Approximate values from a learned model for real and hypothetical materials

ML-r2SCAN+rVV10 run on Th2Nb2GeC3 (Cmc21) finished: bulk modulus = 166 GPa
ML-r²SCAN run on Y5Hf2Pt13 (Pm) finished: bulk modulus = 161 GPa